Estimates for ideal, clean interfaces

formula	functional	remark	W_sep [J m⁻²]
film of hexagonal NbB₂ (0001) on α-SrBr₂ (100)	ML-estimated r²SCAN+rVV10	this method failed a lab check: work of separation	0.83
film of CsCl-type HoHg (100) on tetragonal Zr₃GeO₈ (101)	ML-estimated r²SCAN+rVV10	this method failed a lab check: work of separation	2.82
film of cubic HfB₁₂ (100) on hexagonal Co (0001)	ML-estimated r²SCAN+rVV10	-	4.76
I4/m Nb5Se4(110) on P6/mmm ZrB2(0001)	ML-estimated r²SCAN+rVV10	-	2.68
Cmcm Pd3S(001) on Fm-3m KBr(110)	ML-estimated r²SCAN+rVV10	this method failed a lab check: work of separation	0.67
R-3m KPrO2(10-14) on I-42d AgAlS2(101)	ML-estimated r²SCAN+rVV10	-	0.73
film of C15 YRh₂ (100) on hexagonal Mg (0001)	ML-estimated r²SCAN+rVV10	-	2.48
film of trigonal SrZn₂P₂ (101̄1) on orthorhombic Sr₂Ge (001)	ML-estimated r²SCAN+rVV10	-	0.78